TiV2Au (P42/mmc) | ML-DFT (r2SCAN) | largest spin moment within a sphere: 1.47 μB
orthorhombic Nd2Ni13Ge3O22 (Pmma) | ML-r2SCAN+U (remark: 4f moments left out) | largest spin moment within a sphere: 1.70 μB
hexagonal Cr3OsC2 (P-6m2) | ML-DFT (r2SCAN) | largest spin moment within a sphere: 1.04 μB
tetragonal Ca5Co2Pd (I4/mcm) | ML-DFT (r2SCAN) | largest spin moment within a sphere: 1.57 μB
orthorhombic MnZnB (Cmcm) | ML-DFT (r2SCAN) | largest spin moment within a sphere: 2.81 μB
monoclinic Ba2MnSn2O8 (C2/m) | ML-r2SCAN+U | largest spin moment within a sphere: 2.61 μB
cubic WCoIrGa (F-43m) | ML-DFT (r2SCAN) | largest spin moment within a sphere: 1.63 μB
monoclinic Zr7Ni5Pt4 (C2/m) | ML-DFT (r2SCAN) | largest spin moment within a sphere: 0.26 μB